Crystal & Symmetry & Functional & E$_g$ (r2SCAN, no SOC) [eV] \\
\hline
trigonal Ca$_3$C$_3$Se & P312 & ML-r2SCAN & 1.5 \\
monoclinic CuGe$_3$O$_8$ & C2/m & ML-r2SCAN & 0.5 \\
orthorhombic Fe$_4$Sb$_7$PSe$_{16}$ & Pna2$_1$ & ML-r2SCAN & 0.5 \\
cubic ZrCa$_6$S$_8$ & Fm$\bar{3}$m & ML-r2SCAN & 2.5 \\
tetragonal LaBO$_3$ & P$\bar{4}$2$_1$c & ML-r2SCAN & 5.1 \\
trigonal Ga$_3$NaO$_2$F$_6$ & P$\bar{3}$m1 & ML-r2SCAN & 4.9 \\
orthorhombic Pb$_3$GaAl$_2$F$_{21}$ & Imma & ML-r2SCAN & 3.1 \\
orthorhombic InCuBa$_2$S$_4$ & Pna2$_1$ & ML-r2SCAN & 1.6 \\